Estimates for ideal, clean interfaces

ZnO(10-10) [P6_3mc]/LiTa3O8(010) [C2/c]
functional: ML-predicted r2SCAN+rVV10
work of separation (WoS): 1.9 J/m²

Fm-3m Co2MnSi(110) on Pnma GeSe(001)
functional: ML-predicted r2SCAN+rVV10
remark: this method failed a lab check: work of separation
work of separation (WoS): 1.7 J/m²